- Ca3MgHfSi3O12 (Ia-3): ML-r²SCAN and r²SCAN+rVV10 static relative permittivity 11.0
- DyAsS4 (I4_1/amd): ML-r²SCANh static relative permittivity 10.2
- MgSc2S4 (Cmcm): ML-DFT-r2SCAN static relative permittivity 25.3
- Li2Sr2Si5O13 (P-1): ML-DFT-r2SCAN static relative permittivity 7.1
- OsPb2WO9 (Pccn): ML-DFT-HSE06 static relative permittivity 44.7
- DyClF2 (Cmcm): ML-r²SCAN0 static relative permittivity 8.7
- LaMg2TaN4 (P3121): ML-DFT-r2SCAN static relative permittivity 16.2
- Sr3Li14Zn7Bi7Sb9 (Cmc2_1): ML-r²SCAN and r²SCAN+rVV10 static relative permittivity 23.1
- Sr3FePO7 (I4mm): ML-r²SCAN+U and HSE06 static relative permittivity 18.4
- gadolinium scandate (R-3c): ML-r²SCAN and HSE06 static relative permittivity 38.8
- Y2ZnNiO6 (R-3): ML-r²SCAN+U static relative permittivity 23.6
- Ta2Sb2Se5S5 (Pnma): ML-DFT-HSE06 static relative permittivity 15.9